Surrogate-model predictions

Compound, Method, Remark, Interface separation energy [J m-2]
film of cubic YB12(100) on cubic MgAg(100), ML-estimated r²SCAN+rVV10, -, 2.5
Pbcn W2C(101) on R3m KNO3(11-20), ML-estimated r²SCAN+rVV10, this method failed a lab check: work of separation, 1.4
film of cubic Co(111) on cubic Ca(100), ML-estimated r²SCAN+rVV10, -, 2.5
film of cubic Ag3PO4(110) on SiC(110) [F-43m], ML-estimated r²SCAN+rVV10, -, 2.6
film of cubic Au(111) on cubic Th(111), ML-estimated r²SCAN+rVV10, -, 3.4
film of cubic Rh(110) on orthorhombic BaCu4S3(010), ML-estimated r²SCAN+rVV10, this method failed a lab check: work of separation, 1.8
F-43m GaAs(110) on F-43m ZnS(110), ML-estimated r²SCAN+rVV10, -, 1.4
film of cubic PdCu3(111) on orthorhombic In4Te3(010), ML-estimated r²SCAN+rVV10, this method failed a lab check: work of separation, 0.9
Pnnm CrB4(101) on I41/amd TiO2(112), ML-estimated r²SCAN+rVV10, this method failed a lab check: work of separation, 2
Fm-3m YP(100) on Fm-3m InTe(100), ML-estimated r²SCAN+rVV10, -, 0.6
Pm-3n V3Sn(110) on F-43m InAs(110), ML-estimated r²SCAN+rVV10, this method failed a lab check: work of separation, 3.3
film of cubic AlSb(111)A on trigonal BaMg2P2(0001), ML-estimated r²SCAN+rVV10, -, 1.3
Ibam V6Si5(010) on Pm-3m ScPt3(100), ML-estimated r²SCAN+rVV10, -, 4.6
film of cubic SrZrO3(110) on cubic Ge(100), ML-estimated r²SCAN+rVV10, -, 1.1
film of tetragonal CoPt(100) on hexagonal TiB2(10-11), ML-estimated r²SCAN+rVV10, -, 4.4
film of rhombohedral Bi(01-12) on cubic NbRh3(110), ML-estimated r²SCAN+rVV10, -, 2.8
film of trigonal GeO2(10-10) on monoclinic HfZrO4(102) [ferroelectric hafnia (210)], ML-estimated r²SCAN+rVV10, -, 2.9
film of tetragonal RuO2(100) on cubic Pd16S7(110), ML-estimated r²SCAN+rVV10, -, 1.8
film of hexagonal V2AlC(0001) on orthorhombic WP2(021), ML-estimated r²SCAN+rVV10, -, 3.8
film of cubic NbC(100) on monoclinic As2Se3(010), ML-estimated r²SCAN+rVV10, this method failed a lab check: work of separation, 0.5
film of tetragonal CoPt(101) on orthorhombic Na2PtO2(011), ML-estimated r²SCAN+rVV10, this method failed a lab check: work of separation, 0.9
film of orthorhombic CaTiO3(100) on monoclinic PbTi3O7(100), ML-estimated r²SCAN+rVV10, -, 1.1
film of cubic Fe(100) on rhombohedral CaSnO3(10-14), ML-estimated r²SCAN+rVV10, this method failed a lab check: work of separation, 1.8
film of tetragonal Hf3Si2(110) on monoclinic ZrS3(001), ML-estimated r²SCAN+rVV10, this method failed a lab check: work of separation, 4.4
film of orthorhombic Pd3Te2(010) on orthorhombic CaZrO3(100), ML-estimated r²SCAN+rVV10, this method failed a lab check: work of separation, 1